Surrogate-model predictions

crystal  functional  remark  W_sep [J/m^2]
TiAl (110)/Ga (111) interface  ML-predicted r²SCAN+rVV10  -  2.47
Ca (110)/tetragonal MoO₂ (100) interface  ML-predicted r²SCAN+rVV10  -  2.83
PdCoO₂ (0001)/Bi₂Te₂Se (0001) interface  ML-predicted r²SCAN+rVV10  this method failed a lab check: work of separation  2.11
Ni₂In₃ (0001)/HgIn (011̄2) interface  ML-predicted r²SCAN+rVV10  -  1.58
TiTe₂ (0001)/TiS₃ (101̄) interface  ML-predicted r²SCAN+rVV10  this method failed a lab check: work of separation  0.3
ZnIn₂Te₄ (100)/InAs (100) interface  ML-predicted r²SCAN+rVV10  -  1.28
AgSbF₆ (110)/CaBr₂ (110) interface  ML-predicted r²SCAN+rVV10  -  0.47
P-3m1 Ho2O2Se(0001) on R-3m Bi2Te2S(0001)  ML-predicted r²SCAN+rVV10  -  0.27
LiTl (100)/TiGa₃ (112) interface  ML-predicted r²SCAN+rVV10  -  1.41
Sr₄As₂O (001)/Cu₂ZnSnS₄ (100) interface  ML-predicted r²SCAN+rVV10  -  0.89
CrB (021)/TmAu (100) interface  ML-predicted r²SCAN+rVV10  -  4.18
MoP (101̄1)/MgB₂ (0001) interface  ML-predicted r²SCAN+rVV10  -  4.28
Nb (110)/C49-structured TiSi₂ (111)  ML-predicted r²SCAN+rVV10  this method has passed no lab check, and failed one on pairs that react  3.67
β-W (100)/V (111) interface  ML-predicted r²SCAN+rVV10  -  5.91
TaIrTe₄ (001)/NiSi₂ (111) interface  ML-predicted r²SCAN+rVV10  -  0.57
I4/mmm WSi2(001) on Fm-3m ZrB12(100)  ML-predicted r²SCAN+rVV10  -  3.26